Estimates from a network trained on simulations (not simulated directly)

Al7CuLa2 (P4mm, tetragonal); ML-DFT-r2SCAN; formation energy: -0.5 eV/atom
amorphous Al48Si44B8 oxide; ML-DFT-r2SCAN (remark: a learned potential made the glass); static k value: 5.5
SiS2(100) deposited on Ba3P2O8(0001); ML-r2SCAN+rVV10 with HSE06 band edges; valence band offset ΔE_v (positive if lower in Ba3P2O8): -1.4 eV
Mg3Sr deposited on a-ZrO2; ML-DFT-r2SCAN (remark: a learned potential made the glass; this method failed a lab check); metal gate effective work function: 3.5 eV
MoAg3Se4 (P-43m, cubic), (111) facet; ML-r2SCAN+rVV10; work function: 5.1 eV
GePbO4 (P-1, triclinic); ML-r2SCANh; electronic dielectric constant: 4.7
P-43m Cu3VS4(100) on Fm-3m MgO(100); ML-r2SCAN+rVV10 with HSE06 band edges; valence band offset ΔE_v (positive if lower in MgO): 1.3 eV
Ga2Al2ScZr (P-6m2, hexagonal), (11-20) facet; ML-DFT-r2SCAN; work function: 4.4 eV
In2Ni2Mn (P-3m1, trigonal); ML-DFT-r2SCAN; formation energy: -0.2 eV/atom
BeBa3Se4 (Pm-3m, cubic); ML-DFT-r2SCAN; ion-clamped dielectric constant (r²SCAN): 5.2
EuCs2I2Br2 (I4/mmm, tetragonal); ML-r2SCAN+rVV10; hole effective mass m_h*: 24 m_0
1L-MoSi2N4 contacted by MoSi2(110); ML-r2SCAN+rVV10; unrelaxed separation energy per unit area: 0.4 J/m²
Zn3SrTe2O2 (P1, triclinic); ML-DFT-r2SCAN; hole effective mass m_h*: 0.6 m_0
PtGeSb (Pbca, orthorhombic), (001) facet; ML-RPBE; RPBE-calculated hydrogen adsorption energy ΔE_H*: -0.1 eV
MgxZn1−xO (x = 0.3125)/In0.375Al0.5Ga0.125N interface grown on ZnO(0001); ML-HSE06 + spin-orbit coupling (remark: this method failed a lab check); valence band offset ΔE_v (positive if lower in In0.375Al0.5Ga0.125N): -0.3 eV
La2ZnPtW3O15 (P21/c), Pt and Zn on each other's sites, charge: 0; ML-DFT-r2SCAN; energy cost of swapping two nearby atoms: 1.4 eV